Rb7Mg2Tl2Bi2Cl19 (P-1)
functional: ML-r²SCAN+rVV10
conduction-band effective mass: 1.1 mₑ

TaK4SiTe2O4 (No. 217)
functional: ML-r²SCAN+rVV10
conduction-band effective mass: 1.7 mₑ

CuCsB6 (No. 64)
functional: ML-r²SCAN
conduction-band effective mass: 0.5 mₑ

KNdCr2O8 (P-3m1)
functional: ML-r²SCAN
conduction-band effective mass: 2.3 mₑ

PdIr2(NH3)10Cl10 (C2/m)
functional: ML-r²SCAN+rVV10
conduction-band effective mass: 5 mₑ

C12H14NiN4O6 (No. 81)
functional: ML-r²SCAN+rVV10
conduction-band effective mass: 13 mₑ

Rb16Fr2I3Cl21F12 (No. 160)
functional: ML-r²SCAN
conduction-band effective mass: 6 mₑ

NaTeF5 (sodium pentafluorotellurate(IV)) (No. 62)
functional: ML-r²SCAN
conduction-band effective mass: 1.5 mₑ

Sr3LaV2O8 (R-3)
functional: ML-r²SCAN+U
conduction-band effective mass: 3 mₑ

ReMgH9 (No. 63)
functional: ML-r²SCAN
conduction-band effective mass: 1.0 mₑ

KCsSe (No. 62)
functional: ML-r²SCAN+rVV10
conduction-band effective mass: 0.3 mₑ

Mo3FrO8 (No. 33)
functional: ML-r²SCAN+U
conduction-band effective mass: 2.7 mₑ

RbScH2P2O8 (No. 147)
functional: ML-r²SCAN
conduction-band effective mass: 7 mₑ

BiLi3O3 (No. 2)
functional: ML-r²SCAN+U
conduction-band effective mass: 1.4 mₑ

SrTl2Fe2O7 (P42/mnm)
functional: ML-r²SCAN+U
conduction-band effective mass: 0.4 mₑ

ordered CaZn4Te2.5S2.5 (No. 198)
functional: ML-r²SCAN+rVV10
conduction-band effective mass: 0.24 mₑ

ordered Mg0.5Cd0.5S (No. 141)
functional: ML-r²SCAN
conduction-band effective mass: 0.26 mₑ

CoAg2CaF6 (No. 14)
functional: ML-r²SCAN+U
conduction-band effective mass: 0.5 mₑ

Hg3Np2CaCs6S12 (No. 2)
functional: ML-r²SCAN+rVV10
conduction-band effective mass: 10 mₑ

AlAgBa2O4 (No. 123)
functional: ML-r²SCAN
conduction-band effective mass: 0.6 mₑ

Na2MnNpCl8 (P2/m)
functional: ML-r²SCAN+U
conduction-band effective mass: 15 mₑ

Co2NiTe4PdO12 (No. 15)
functional: ML-r²SCAN+U
conduction-band effective mass: 4 mₑ

WAcO4I (No. 12)
functional: ML-r²SCAN
conduction-band effective mass: 2.1 mₑ

UPa2NaS8 (No. 22)
functional: ML-r²SCAN
conduction-band effective mass: 12 mₑ